Machine-learning estimates

C14H14AgF5O3 in P2/c by ML-r²SCAN+rVV10 -> hole mass 8.8 m_e
C20H13Br2Bi in P-1 by ML-r²SCAN+rVV10 -> hole mass 4.3 m_e
Cs2MgBr4 in Pnma by ML-r²SCAN+rVV10 -> hole mass 2.65 m_e
Sr6Sb2AsP in P21/c by ML-r²SCAN+rVV10 -> hole mass 1.89 m_e
LiGeCl3 in R3c by ML-r²SCAN+rVV10 -> hole mass 2.17 m_e
Na2Nb2P2S11 in P21/m by ML-r²SCAN+rVV10 -> hole mass 3.6 m_e
C17H13Cl2NO4 in P-1 by ML-r²SCAN+rVV10 -> hole mass 9.9 m_e
CaGe(BO3)2 in R-3c by ML-DFT-r2SCAN -> hole mass 3.4 m_e
BVO4 in P1 by ML-DFT-r2SCAN -> hole mass 5.5 m_e
CsBH5P3O12 in Cc by ML-DFT-r2SCAN -> hole mass 18.5 m_e
SrCuF4 in Pnma by ML-r²SCAN+rVV10 -> hole mass 21.2 m_e
Zn4GeS6 in Cc by ML-DFT-r2SCAN -> hole mass 1.02 m_e
FrSe2Ca in Pmmn by ML-r²SCAN+rVV10 -> hole mass 1.04 m_e
N16H18OGe in P-1 by ML-r²SCAN+rVV10 -> hole mass 13.4 m_e
Mn2Bi8Se7S7 in C2/m by ML-DFT-r2SCAN -> hole mass 1.30 m_e
BaIrCl6 in C2/c by ML-r²SCAN+rVV10 -> hole mass 6.2 m_e
Rb2CdSiO4 in C2221 by ML-DFT-r2SCAN -> hole mass 4.7 m_e
MgTiGe2O7 in C2 by ML-DFT-r2SCAN -> hole mass 3.16 m_e
CaPbZr2O6 in Aea2 by ML-DFT-r2SCAN -> hole mass 1.23 m_e
Y3ONS2 in C2/m by ML-DFT-r2SCAN -> hole mass 1.72 m_e
Ca2SF2 in I4/mmm by ML-DFT-r2SCAN -> hole mass 1.03 m_e
Rb2Ti2Sn2O7 in P-3m1 by ML-DFT-r2SCAN -> hole mass 1.52 m_e
Tl2CaCeSe4 in P2/m by ML-r²SCAN+rVV10 -> hole mass 0.61 m_e
SrV9Ag2F50 in Pna21 by ML-r²SCAN+rVV10 -> hole mass 33 m_e